Machine-learning estimates, not calculations

Within estimated r²SCAN+rVV10, F-43m BeS(110) with a Pm-3m Ti₃InN(110) overlayer (remark: this method failed a lab check: work of separation) is found to have a work of separation of 1.76 J/m².
I-4m2 KGa₃(112) with a Fm-3m KCl(100) overlayer was studied in estimated r²SCAN+rVV10, where its work of separation equals 0.31 J/m².
Pnma Cr3C2(001) on Pm-3m ThTe(110) was studied in estimated r²SCAN+rVV10, where its work of separation equals 3.12 J/m².
Ce(001) bonded to MoSi-terminated Mo₃Si(001) was studied in estimated r²SCAN+rVV10 (remark: this method has passed no lab check, and failed one on pairs that react), where its work of separation equals 3.12 J/m².